A fitted model's guesses for materials that may not exist

| crystal | symmetry | system | method | remark | transition level above valence band (+1/0) [eV] |
|---|---|---|---|---|---|
| Cs<sub>6</sub>CdCl<sub>8</sub> (cesium cadmium chloride) | Fm-3m | hydrogen in an interstitial position (H<sub>i</sub>) | ML-r2SCAN with HSE06 band edges | further charges may be stable | 3.33 |
| ullmannite-type BiIrSe | - | bismuth monovacancy (V<sub>Bi</sub>) | ML-r2SCAN with HSE06 band edges | further charges may be stable | 0.58 |
| CdZn3Se4 | P-43m | Cr on Zn's site | ML-r2SCAN with HSE06 band edges | further charges may be stable | 0.69 |
| HfO<sub>2</sub> (hafnium oxide) | Pnma | manganese substituting for hafnium (Mn<sub>Hf</sub>) | ML-HSE | further charges may be stable | 0.27 |
| MgZn7O8 | Cm | C on O's site | ML-HSE | further charges may be stable | 1.35 |
| Na4P2O7 | C2/c | interstitial O | ML-r2SCAN with HSE06 band edges | further charges may be stable | 1.06 |
| Ga2Te5 | I4/m | Sb on Te's site | ML-r2SCAN+rVV10 with HSE06 band edges | further charges may be stable | 0.36 |
| CuAl4As3Te2 | I-4m2 | F on Te's site | ML-DD-RSH-CAM | further charges may be stable | 1.05 |
| FrBaNbS<sub>4</sub> (francium barium niobium sulfide) | P2<sub>1</sub>/m | silicon substituting for francium (Si<sub>Fr</sub>) | ML-HSE | further charges may be stable | 2.21 |
| Ga<sub>2</sub>AlN<sub>3</sub> (gallium aluminum nitride) | I-4m2 | gallium monovacancy (V<sub>Ga</sub>) | ML-DD-RSH-CAM | further charges may be stable | 1.69 |
| B<sub>3</sub>Ca<sub>4</sub>KO<sub>9</sub> | Ama2 | magnesium substituting for boron (Mg<sub>B</sub>) | ML-r2SCAN with HSE06 band edges | further charges may be stable | 1.01 |
| LiBaAs | P-6m2 | Cu on Li's site | ML-DD-RSH-CAM | further charges may be stable | 0.24 |
| TiGe3O8 | Immm | interstitial H | ML-DD-RSH-CAM | further charges may be stable | 3.58 |
| MgPNS2 | I41/a | interstitial N | ML-HSE | further charges may be stable | 1.23 |
| O<sub>3</sub>SbSc<sub>3</sub> | C2/m | oxygen-on-antimony antisite (O<sub>Sb</sub>) | ML-DD-RSH-CAM | further charges may be stable | 0.26 |
| Al<sub>3</sub>As<sub>3</sub>Be<sub>2</sub>Te<sub>2</sub> | Imm2 | nickel substituting for tellurium (Ni<sub>Te</sub>) | ML-HSE | further charges may be stable | 0.17 |
| ordered AgGa<sub>0.5</sub>Al<sub>0.5</sub>O<sub>2</sub> | P-3m1 | silicon substituting for aluminum (Si<sub>Al</sub>) | ML-r2SCAN with HSE06 band edges | further charges may be stable | 2.39 |
| ordered Cd<sub>0.8</sub>Zn<sub>0.2</sub>Te | R3m | aluminum substituting for zinc (Al<sub>Zn</sub>) | ML-r2SCAN+rVV10 with HSE06 band edges | further charges may be stable | 1.57 |
| AlN | P3m1 | P on N's site | ML-DD-RSH-CAM | further charges may be stable | 1.49 |
| LuY<sub>3</sub>O<sub>6</sub> (lutetium yttrium oxide) | C2 | oxygen monovacancy (V<sub>O</sub>) | ML-DD-RSH-CAM | further charges may be stable | 5.11 |
| MgZn3O4 | Cm | Cr on Mg's site | ML-r2SCAN with HSE06 band edges | further charges may be stable | 2.90 |
| FO<sub>3</sub>PSn | P2<sub>1</sub>/c | indium substituting for tin (In<sub>Sn</sub>) | ML-r2SCAN+rVV10 with HSE06 band edges | further charges may be stable | 1.49 |
| Ba5CuAs3 | P63/mcm | As on Cu's site | ML-HSE | further charges may be stable | 0.36 |
| Na<sub>14</sub>Cd<sub>2</sub>S<sub>9</sub> (sodium cadmium sulfide) | P-3 | gallium substituting for sodium (Ga<sub>Na</sub>) | ML-r2SCAN with HSE06 band edges | further charges may be stable | 2.36 |